Compound	Space group	Case	Functional	Result
CsSnS	I-42d	-	ML-r2SCAN	directionally averaged lattice thermal conductivity κl at 300 K for a monoisotopic composition (Peierls–Boltzmann equation, r2SCAN) 0.3 W/m·K
C3H8O6P2Zn	P2_1/c, no. 14	at 300 K	ML-r2SCAN	κL (isotopically pure) 1.5 W/m·K
Cd2ZrO4	P4_322, no. 95	-	ML-r2SCAN	directionally averaged lattice thermal conductivity κl at 300 K for a monoisotopic composition (Peierls–Boltzmann equation, r2SCAN) 5 W/m·K
AgAlSnS4	I-4, no. 82	-	ML-r2SCAN	directionally averaged lattice thermal conductivity κl at 300 K for a monoisotopic composition (Peierls–Boltzmann equation, r2SCAN) 2.2 W/m·K
Zn4Sn3PbSe9S3	I-42d, no. 122	-	ML-r2SCAN	directionally averaged lattice thermal conductivity κl at 300 K for a monoisotopic composition (Peierls–Boltzmann equation, r2SCAN) 2.4 W/m·K
MgZn2CdSe4	I-42m, no. 121	-	ML-r2SCAN	directionally averaged lattice thermal conductivity κl at 300 K for a monoisotopic composition (Peierls–Boltzmann equation, r2SCAN) 7 W/m·K
Ag2PtO3	P-1	-	ML-r2SCAN	directionally averaged lattice thermal conductivity κl at 300 K for a monoisotopic composition (Peierls–Boltzmann equation, r2SCAN) 2.6 W/m·K
Na2HfScPS7	P3m1	at 300 K	ML-r2SCAN	κL (isotopically pure) 1.1 W/m·K
Sr2LaAlO5	C2, no. 5	-	ML-r2SCAN	directionally averaged lattice thermal conductivity κl at 300 K for a monoisotopic composition (Peierls–Boltzmann equation, r2SCAN) 1.5 W/m·K
NiAl2O4	Ama2, no. 40	at 300 K	ML-r2SCAN	κL (isotopically pure) 18 W/m·K
Na2HgSnS4	I-4	at 300 K	ML-r2SCAN	κL (isotopically pure) 0.7 W/m·K
Ga2TeSe4	I4/m	temperature: 300	ML-r²SCAN+rVV10	directionally averaged lattice thermal conductivity κl at 300 K for a monoisotopic composition (Peierls–Boltzmann equation, r2SCAN) 5 W/m·K
CaMgTiO4	C2/m, no. 12	-	ML-r²SCAN+rVV10	directionally averaged lattice thermal conductivity κl at 300 K for a monoisotopic composition (Peierls–Boltzmann equation, r2SCAN) 6 W/m·K
BaGa2O4	P-31m	-	ML-r2SCAN	directionally averaged lattice thermal conductivity κl at 300 K for a monoisotopic composition (Peierls–Boltzmann equation, r2SCAN) 2.1 W/m·K
Zr2ZnCu4S7	C2/m, no. 12	-	ML-r2SCAN	directionally averaged lattice thermal conductivity κl at 300 K for a monoisotopic composition (Peierls–Boltzmann equation, r2SCAN) 1.4 W/m·K
B9C2N9	R3m, no. 160	at 300 K	ML-r2SCAN	κL (isotopically pure) 244 W/m·K
AuAsO3	Cm	at 300 K	ML-r²SCAN+rVV10	κL (isotopically pure) 10 W/m·K
Tl2CdTe4	I-4, no. 82	-	ML-r²SCAN+rVV10	directionally averaged lattice thermal conductivity κl at 300 K for a monoisotopic composition (Peierls–Boltzmann equation, r2SCAN) 1.2 W/m·K
Mn2PtS6	C2/m, no. 12	temperature: 300	ML-r²SCAN+rVV10	directionally averaged lattice thermal conductivity κl at 300 K for a monoisotopic composition (Peierls–Boltzmann equation, r2SCAN) 37 W/m·K
Sr2As2S5	Pca2_1, no. 29	temperature: 300	ML-r2SCAN	directionally averaged lattice thermal conductivity κl at 300 K for a monoisotopic composition (Peierls–Boltzmann equation, r2SCAN) 0.7 W/m·K
C8H10K4O13	C2	temperature: 300	ML-r2SCAN	directionally averaged lattice thermal conductivity κl at 300 K for a monoisotopic composition (Peierls–Boltzmann equation, r2SCAN) 0.8 W/m·K
Na22Ge4S9	P1, no. 1	-	ML-r2SCAN	directionally averaged lattice thermal conductivity κl at 300 K for a monoisotopic composition (Peierls–Boltzmann equation, r2SCAN) 0.7 W/m·K
MgCdSn2As4	I-4	-	ML-r2SCAN	directionally averaged lattice thermal conductivity κl at 300 K for a monoisotopic composition (Peierls–Boltzmann equation, r2SCAN) 9 W/m·K
Ba2Sr6NbOs3Rh4O24	R3, no. 146	at 300 K	ML-r2SCAN	κL (isotopically pure) 2.9 W/m·K